Estimated by a model fitted to DFT

double perovskite Ca3WO6 (010) on an orthorhombic Bi2SiO5 (110) substrate by estimated r2SCAN+rVV10 => interface separation energy 1.5 J/m2
hexagonal SrPd5 (0001) on a trigonal Hf2N2S (0001) substrate by estimated r2SCAN+rVV10 (remark: this method failed a lab check: work of separation) => interface separation energy 2.2 J/m2
WO3 (−101) covered by W (110) by estimated r2SCAN+rVV10 (remark: this method failed a lab check: a work of adhesion's change between two substrates) => work of interfacial separation per unit area 1.4 J/m2
P-31m Li2ZrF6(10-10) on I23 Bi12GeO20(110) by estimated r2SCAN+rVV10 => interface separation energy 0.4 J/m2
Pnma TiSi(001) on Pnnm Zr2Se(010) by estimated r2SCAN+rVV10 => interface separation energy 3 J/m2
cubic InSb (110) on a hexagonal CaP (10-10) substrate by estimated r2SCAN+rVV10 => interface separation energy 1 J/m2
CsCl-type NdCd (100) on a bcc Na (110) substrate by estimated r2SCAN+rVV10 => interface separation energy 0.9 J/m2
I4/mcm W5Si3(101) on Pm-3m ScPd3(111) by estimated r2SCAN+rVV10 => interface separation energy 3.8 J/m2